A fitted model's guesses.

With ML-HSE06, we obtain for Rb3Cu5O4 [P42mc] an electronic permittivity of 3.37.
With ML-r2SCAN+rVV10, we obtain for Cr3Si(100) [Pm-3n] deposited on CrN(100) [Fm-3m] (remark: this method failed a lab check) a work of separation of 3.28 J/m².